Approximate values from a learned model (not first-principles results)

* a-As₄₂Si₂₄Se₃₄: ML-r2SCAN+D3 (remark: a learned potential made the glass) energy of formation per atom -0.12 eV/atom
* amorphous Ge72Mg28 oxide: ML-r2SCAN (remark: a learned potential made the glass) energy of formation per atom -2.29 eV/atom
* a-Si₅₀Se₅₀: ML-r2SCAN+D3 (remark: a learned potential made the glass) energy of formation per atom -0.29 eV/atom
* amorphous 36.6Ta₂O₅-59.2SiO₂-4.2La₂O₃ (mol%): ML-r2SCAN (remark: a learned potential made the glass) energy of formation per atom -2.99 eV/atom